Estimated by a model fitted to DFT

4H-SiC, one Nb atom in place of a host C atom in the first coordination shell of a single Be atom replacing Si by surrogate HSE06 -> neutral-state association energy 5.01 eV
HfO2 in Pca21, In_Hf substitutional defect directly beside Be occupying one Hf site by estimated HSE06 (remark: shallow levels aren't counted) -> ε(0/-1) above the valence band maximum 1.08 eV
monoclinic ZrO2 in P21/c, Ba_Zr-Re_Zr pair by ML-HSE06 (remark: shallow levels aren't counted) -> depth of the -2/-3 level below the CBM 0.11 eV
HfZrO4 in Pc, Al on Hf's site next to a vacancy of Hf, an ordered alloy by estimated HSE06 -> binding energy (positive if they attract) (Al_Hf(-1) + v_Hf(-4) → Al_Hf–v_Hf(-5)) 0.07 eV
silicon, B_Si–V_Si complex carrying total charge -2 by estimated r2SCAN -> long-range migration barrier 2.17 eV
α-quartz SiO2, extra O atom between lattice sites directly beside a single Cr interstitial by ML-HSE06 -> binding energy (positive if they attract) (Cr_i(+1) + O_i(-1) → Cr_i–O_i(0)) 3.49 eV
Al2O3 in C2/m, mobile interstitial Si, q = +2, θ-phase by surrogate r2SCAN -> energy barrier for diffusion (excluding formation) 1 eV
beta-Ga2O3, complex of substitutional Sn on the Ga site and substitutional O on the Ga site at nearest-neighbour separation by ML-estimated HSE06 -> E_B (neutral) 2.01 eV
zinc-blende GaSb in F-43m, single Be atom replacing Ga as a nearest neighbour of Cl at a site normally held by Sb by ML-estimated HSE06 -> binding energy for all-neutral constituents 0.95 eV
litharge-type SnO, Hf_Sn-N_i complex by ML-HSE06 -> pair binding energy at total charge -1 0.41 eV
wurtzite GaN, Ni atom at an interstitial site in charge state +1 by surrogate r2SCAN -> activation energy for migration 0.79 eV
bulk hexagonal BN, substitutional potassium on the boron sublattice paired with a Cl_i interstitial by estimated HSE06 -> binding energy with pair and constituents neutral 4.3 eV
wurtzite AlN in P63mc, one Be atom in place of a host Al atom next to As occupying one N site by ML-HSE06 -> fixed-charge binding energy for As_N(+3) + Be_Al(0) + h⁺ → As_N–Be_Al(+4) 3.08 eV
GeO2 in P42/mnm, Pt(i) in the +2 charge state, rutile by ML-estimated r2SCAN -> energy barrier for diffusion (excluding formation) 1.27 eV
rutile SnO2, I on O's site next to P on O's site by ML-estimated HSE06 -> binding energy evaluated at the conduction band's bottom 0.89 eV
crystalline InGaZnO4, with Ga and Zn ordered in rows, Be on Zn's site next to Ge on Zn's site by ML-HSE06 -> binding energy of the complex formed via Be_Zn(0) + Ge_Zn(+2) → Be_Zn–Ge_Zn(+2) 0.09 eV